# Approximate values from a learned model for possibly hypothetical materials

Compound & Symmetry & System & Functional & Remark & Result \\
\hline
Sr2SF2 & I4/mmm & - & ML-r2SCAN+rVV10 & - & heat of formation -3.51 eV/atom \\
NdO$_{2}$Rb & R$\bar{3}$m & (10$\bar{1}$7) facet & ML-DFT (r2SCAN) & - & surface energy σ 0.60 J m-2 \\
Au$_{5}$Na$_{3}$S$_{4}$ & R$\bar{3}$m & - & ML-r2SCANh & - & high-frequency relative permittivity 5.34 \\
Cu$_{2}$O$_{4}$TiZn & P2/m & - & ML-PBEsol+U & - & high-frequency relative permittivity 7.45 \\
amorphous Ta34Si33Zr23Y10 oxide & - & - & ML-r2SCAN with HSE06's shift & a learned potential made the glass; this method failed a lab check & predicted Tauc band gap 5.10 eV \\
AgAlS2 & Pna21 & Ag on Al's site & ML-hybrid DFT (HSE06) & further charges may be stable & trap level E$_{t}$ − E$_{v}$ (−1/0) 0.82 eV \\
stack with a mixed oxide of lithium (75%) and niobium (25%) between amorphous SiO$_{2}$ and amorphous HfO$_{2}$ & - & - & ML-DFT (r2SCAN) & a learned potential made the glass; this method failed a lab check; the HfO2 is largely crystalline & threshold voltage shift -0.805 V \\
a-Ge$_{2}$O$_{5}$/InAlAs$_{2}$ interface & - & - & ML-r2SCAN with hybrid band edges & a learned potential made the glass; this method failed a lab check & ΔE$_{c}$ (insulator relative to the semiconductor) 0.73 eV \\